Estimates for ideal, clean interfaces

{"compound": "Fm-3m Fe3Al(100) on C2/m CuAl(10-1)", "method": "surrogate r2SCAN+rVV10", "work of separation [J/m²]": 3.59}
{"compound": "P6/mmm SrAg5(0001) on Fm-3m AgBr(110)", "method": "surrogate r2SCAN+rVV10", "remark": "this method failed a lab check: work of separation", "work of separation [J/m²]": 1.37}
{"compound": "N-terminated antiperovskite-type Ti3AlN (111)–Ru (0001) interface", "method": "surrogate r2SCAN+rVV10", "remark": "this method has passed no lab check, and failed one on pairs that react", "work of separation [J/m²]": 4.51}
{"compound": "MoP (10-11)/ZrMo2 (110) interface", "method": "surrogate r2SCAN+rVV10", "work of separation [J/m²]": 4.47}